Estimates, from a fitted model

ML-estimated volume per atom [Å³]:
SiMn2 is 11.9
RbBI4O8 is 17.6
ScSi3 is 16.0
Ce0.11Ho0.89 is 31
Mn4ZnBi2Se4F8 is 17.6
DyRhSb is 21
AuSe2Pt (Cmc21) is 21
Ag(Cr3S4)2 is 17.4